Surrogate-model predictions

1. diamond-cubic Ge (Fd3̄m), complex of substitutional Co and substitutional As (CoGe–AsGe): surrogate HSE06 hybrid DFT E_b (positive = bound) for As_Ge⁺¹ + Co_Ge⁻¹ -> (As_Ge-Co_Ge)⁰ 0.63 eV
2. Al₂O₃ (C2/m), Ruᵢ migration, θ-phase, q=0: surrogate r2SCAN meta-GGA migration barrier 0.65 eV